A fitted model's guesses for materials that may not exist (not calculations).

K4Rb2NaGaI10 (P-42m), (001) surface by ML-r2SCAN+rVV10 => surface energy σ 0.20 J/m2